Machine-learning estimates, not calculations

1. film of ZrH2(101) [I4/mmm] on NiSi(011) [Pnma]: surrogate r²SCAN+rVV10 work of separation 2.39 J/m^2
2. Au(111) coating on B-ended ZrB2(0001): surrogate r²SCAN+rVV10 (remark: this method has passed no lab check, and failed one on pairs that react) work of separation 2.75 J/m^2
3. Ce(001) on TaC(110) (rock salt structure): surrogate r²SCAN+rVV10 (remark: this method has passed no lab check, and failed one on pairs that react) work of separation 4.5 J/m^2
4. Ba(110) coating on B2O3(01−11): surrogate r²SCAN+rVV10 (remark: this method failed a lab check: a work of adhesion's change between two substrates) work of separation 0.74 J/m^2
5. film of BaNb7O9(001) [P4/mmm] on LaOF(001) [P4/nmm]: surrogate r²SCAN+rVV10 (remark: this method failed a lab check: work of separation) work of separation 1.46 J/m^2
6. Fm-3m ThN(111) on Cmce KO(110): surrogate r²SCAN+rVV10 (remark: this method failed a lab check: work of separation) work of separation 2.59 J/m^2
7. film of GaP(110) [F-43m] on ThOS(001) [P4/nmm]: surrogate r²SCAN+rVV10 work of separation 0.42 J/m^2
8. Pb(001) coating on W-ended WC(0001): surrogate r²SCAN+rVV10 (remark: this method has passed no lab check, and failed one on pairs that react) work of separation 2.44 J/m^2
9. film of TiSi(001) [Pnma] on FePt(101) [P4/mmm]: surrogate r²SCAN+rVV10 work of separation 3.24 J/m^2
10. Fm-3m Ir(110) on R-3m CaCN2(11-20): surrogate r²SCAN+rVV10 (remark: this method failed a lab check: work of separation) work of separation 1.36 J/m^2
11. P-3m1 AgScSe2(10-12) on Pmc21 AlGaN2(100) [wurtzite (11-20)]: surrogate r²SCAN+rVV10 work of separation 1.19 J/m^2
12. Fm-3m NiSi2(111) on P63/mmc K3Sb(0001): surrogate r²SCAN+rVV10 (remark: this method failed a lab check: work of separation) work of separation 0.85 J/m^2